Estimates for ideal, clean interfaces

Within surrogate r2SCAN+rVV10, the F-43m GaSb (110)/I4/mmm Ba2PbO4 (112) interface is found to have a work of separation of 1.4 J/m2.
Im-3m Ta(100) on Pmn21 Ag3PS4(100) was studied in surrogate r2SCAN+rVV10 (remark: this method failed a lab check: work of separation), where its work of separation equals 3.41 J/m2.
the Fm-3m LaBi (100)/P6/mmm BaAg5 (11-21) interface was studied in surrogate r2SCAN+rVV10, where its work of separation equals 1.11 J/m2.
the P63/mmc Lu (10-11)/Im-3m Nb (100) interface was studied in surrogate r2SCAN+rVV10, where its work of separation equals 3.58 J/m2.
Within surrogate r2SCAN+rVV10, the I4/mmm Ca4Sb2O (001)/P41212 TeO2 (101) interface is found to have a work of separation of 1.08 J/m2.
Within surrogate r2SCAN+rVV10, the P6/mmm ZrB2 (0001)/P6/mmm LaCu2 (10-11) interface is found to have a work of separation of 4.07 J/m2.
the R-3c TeO3 (11-20)/Fd-3m Si (111) interface was studied in surrogate r2SCAN+rVV10, where its work of separation equals 4.51 J/m2.
the Pm-3m ThRh3 (100)/Pm-3m HoHg (100) interface was studied in surrogate r2SCAN+rVV10, where its work of separation equals 4.29 J/m2.
the Fm-3m YH2 (111)/Fm-3m PbF2 (111) interface was studied in surrogate r2SCAN+rVV10 (remark: this method failed a lab check: work of separation), where its work of separation equals 0.8 J/m2.
Within surrogate r2SCAN+rVV10, I41/amd WB(001) on I41/amd Zr9S2(001) is found to have a work of separation of 4.07 J/m2.
Within surrogate r2SCAN+rVV10, the P4/mcc NbTe4 (111)/P6/mmm ZrB2 (10-11) interface is found to have a work of separation of 2.04 J/m2.
AgMg(110) on TiSi(001) (FeB structure) was studied in surrogate r2SCAN+rVV10 (remark: this method has passed no lab check, and failed one on pairs that react), where its work of separation equals 1.9 J/m2.